Calculated results with some random noise added

| Compound | Symmetry | Case | Method | Remark | Result |
|---|---|---|---|---|---|
| β-Ga2O3 | C2/m | Li on Ga's site next to interstitial Li | approximate HSE06 | - | binding energy of the complex (neutral pair from neutral constituents, positive means attraction) 3.97 eV |
| monoclinic HfO₂ | - | carbon substituting for oxygen next to a hydrogen interstitial | approximate HSE06 | - | binding energy of the complex ((C_O-Hᵢ)⁺ formed from C_O⁰ + Hᵢ⁺, positive means attraction) 1.96 eV |
| tetragonal SrTiO₃ | - | iron substituting for titanium next to the oxygen vacancy | approximate HSE06 | sensitive to the host's soft mode; the perfect host can distort, which the reference lacks | binding energy of the complex ((Fe_Ti-V_O)⁴⁺ formed from Fe_Ti⁺ + V_O²⁺ + h⁺, positive means attraction) 0.06 eV |
| diamond cubic Si | Fd-3m | C on Si's site next to interstitial Na | approximate HSE06 | - | binding energy of the complex (EF at the VBM, positive means attraction) -0.31 eV |